gold (space group #227), dilute-limit Ni incorporation | ML-r²SCAN | E_sol relative to the pure solute element: 0.57 eV
samarium oxyfluoride (space group #166), N_O | ML-r2SCAN with HSE06 band edges (remark: further charges may be stable; 4f levels left out) | (0/-1) level relative to the valence band maximum: 2.29 eV
In1 Pt1 S4 (011̄2) (space group #143) | ML-PBEsol | E_vac − EF: 5.51 eV
amorphous Ti81Ta11Si8 oxide | ML-r²SCAN (remark: a learned potential made the glass) | static relative permittivity: 25.5
sodium magnesium phosphate (space group #2) | ML-HSE06 | estimated electronic band gap: 6.75 eV
Ge₄₃Sb₂₀Se₃₇ glass | ML-r2SCAN+rVV10 (remark: a learned potential made the glass) | E: 34.7 GPa
Hf3(BO3)4 (space group I222) | ML-r²SCAN | formation energy: -3.09 eV atom⁻¹
tetragonal ZrO₂ (001) with a monoclinic Ga₄GeO₈ (001) overlayer | ML-r2SCAN+rVV10 (remark: this method failed a lab check) | work of interfacial separation: 1.86 J/m2